Learned estimates of DFT results for real and hypothetical materials (not simulated directly).

Within ML-DFT-r2SCAN, the (111) surface of ScMn (Pm-3m) is found to have a direction-averaged surface stress (tensile positive) of 0.80 N/m.

A (10-10)-oriented surface of Dy3WO6(BO3) (P63, #173) was studied in ML-DFT-r2SCAN, where its direction-averaged surface stress (tensile positive) equals -0.03 N/m.